According to ML-r²SCAN, orthorhombic Eu$_{4}$O$_{16}$SiSr$_{2}$Zn$_{2}$Zr$_{2}$ (Pnma) has an electron band mass of 20.7 m_e.
According to ML-r²SCAN, monoclinic AgInO$_{5}$S (C2/c) has an estimated energy band gap of 2.16 eV.
According to ML-r²SCAN, AcCrTcO6 (P312) has a hole effective mass m$_{h}$* of 3.9 m_e.
According to ML-r2SCAN with HSE06's shift, amorphous Zr$_{0.53}$Si$_{0.47}$O$_{0.598}$N$_{0.935}$ (remark: a learned potential made the glass; this method failed a lab check) has an estimated Tauc band gap of 3.34 eV.
At the ML-GGA-PBEsol level, the (001) surface of CrTa4Se4 (Pbam) shows a workfunction of 4.70 eV.
At the ML-r2SCAN, from the Fermi surface level, orthorhombic BaRu (Pnma) shows an average plasma frequency ω$_{p}$ of 2.07 eV.
At the ML-r2SCAN+rVV10 with HSE06 band edges level, TiAl(101) on Ta2O5(111) (B-type pentoxide structure) shows an electron Schottky barrier of 0.59 eV.
According to ML-r²SCAN, a (311)-oriented monoclinic CaO$_{8}$V$_{2}$Zr surface (C2/c) has an E$_{vac}$ − E$_{VBM}$ of 7.59 eV.
At the ML-r²SCAN level, monoclinic Be$_{7}$HgPo$_{6}$Te$_{2}$ (C2) shows an ε$_{elec}$ from r2SCAN of 8.6.
At the ML-r²SCAN level, orthorhombic MgPrSn (Pnma) shows a Drude plasma frequency of 2.49 eV.
According to ML-r²SCAN, tetragonal CaO$_{16}$Si$_{4}$Sr$_{3}$Zr$_{2}$ (I4/mmm) (calculated at 300 K) has an isotopically pure lattice thermal conductivity of 3.18 W/m·K.
At the ML-r²SCAN level, BaY2ReIrH12 (Ima2) shows an ε$_{elec}$ from r2SCAN of 6.05.
At the ML-G0W0 with spin-orbit coupling level, tetragonal Bi$_{4}$CaFr$_{4}$Sr$_{3}$ (P4/nmm) shows an estimated energy band gap of 1.16 eV.
At the ML-r²SCAN level, amorphous 41Nb$_{2}$O$_{5}$·32Lu$_{2}$O$_{3}$·27Y$_{2}$O$_{3}$ (remark: a learned potential made the glass) shows a static dielectric constant of 19.5.
According to ML-r2SCAN+U, tetragonal Ca$_{2}$CrF$_{10}$Fe (P4/mbm) has an electron band mass of 30 m_e.
At the ML-r2SCAN+rVV10 level, V(110) on Mo5Si3(101) (W5Si3 structure) (remark: this method failed a lab check) shows a W$_{sep}$ of 5.05 J/m2.